Machine-learning estimates for possibly hypothetical materials (not simulated directly).

[ML-DFT-HSE06] C3H4CuN3S (P21/c): estimated band gap = 3.91 eV
[ML-DFT-HSE06] RbAl6O2N5 (P-4m2): estimated band gap = 4.52 eV
[ML-DFT-HSE06] Ba4Zr3PoO12 (R-3): estimated band gap = 3.98 eV
[ML-DD-r2SCANH with spin-orbit coupling] barium cadmium tantalate (Ba3CdTa2O9) (P-3m1): estimated band gap = 6.02 eV
[ML-DFT-HSE06] Li4MgGe2Se7 (Cc): estimated band gap = 2.89 eV
[ML-DFT-HSE06] CsUO2(WO3)Cl (P3m1): estimated band gap = 2.45 eV
[ML-DFT-HSE06] Na6Al2Te3 (C2/c): estimated band gap = 1.17 eV
[ML-DFT-HSE06] LiHf3NbGa6O18 (P31m): estimated band gap = 4.85 eV
[ML-DFT-HSE06] Er3Ni4Ge4 (Immm) (remark: 4f levels left out): estimated band gap = 0.00 eV
[ML-HSE06+D3] Cs3Li2SiAs3 (C2/m): estimated band gap = 1.54 eV
[ML-DFT-HSE06] Li16PuGa8B7O32 (C2): estimated band gap = 3.28 eV
[ML-DFT-HSE06] ordered Cs4.5K1.5ZnCd2Sn2Pb (Cmme): estimated band gap = 0.70 eV